Output of a DFT surrogate.

- InPdPtGe2 (indium palladium platinum germanide) (space group P4/nmm), (100) face: ML-r2SCAN E_vac − EF 4.55 eV
- interface between Ni3Ge and SiGe(110): ML-r2SCAN with HSE06 band edges (remark: this method failed a lab check) barrier height ΦBn 0.67 eV
- Cs3TaO(CO3)(O2)2 (space group Cm): ML-r2SCAN high-frequency dielectric constant ε∞ 2.64
- Sc3Pd2Rh intermetallic (space group P4/mmm): ML-r2SCAN rigidity modulus 41.9 GPa
- ScSb3S6 (space group Pmn21): ML-r2SCAN+rVV10 hole eff. mass 1.25 m₀
- Al4C3 (aluminum carbide) (space group R-3m), at 300 K: ML-r2SCAN lattice contribution to thermal conductivity in the isotopically pure limit 29.9 W/m·K
- Na5(AsO4)Te (101) (space group P4/nmm), from the bulk band edges: ML-r2SCAN ionization potential 4.17 eV
- a-Ge26Se34Te40: ML-r2SCAN (remark: a learned potential made the glass) static dielectric constant 15.2
- ZnAl2O4 (space group Fd-3m), Li on Zn's site: ML-DD-RSH-CAM (remark: further charges may be stable) charge-state transition level (0/−1) referenced to the VBM 2.06 eV
- AgPb on amorphous ZrO2: ML-r2SCAN (remark: a learned potential made the glass; this method failed a lab check) effective work function of the metal on the dielectric 4.08 eV
- Ba3Mg2Ni2As4 (barium magnesium nickel arsenide) (space group P-3m1): ML-r2SCAN ħω_p 2.48 eV
- Fm-3m PbF2(111) on P42/mnm TiO2(101): ML-r2SCAN+rVV10 with HSE06 band edges VBO (film − the substrate) -0.80 eV